Estimates, from a fitted model

At 300 K, Si2Hg6Se7 has an ML-estimated thermal conductivity κ of 0.204 W/(m K).
At 300 K, K0.2Li0.8F has an ML-estimated thermal conductivity κ of 5.4 W/(m K).
At 300 K, CoInS has an ML-estimated thermal conductivity κ of 3.20 W/(m K).
At 300 K, MgHfN2 has an ML-estimated thermal conductivity κ of 7.4 W/(m K).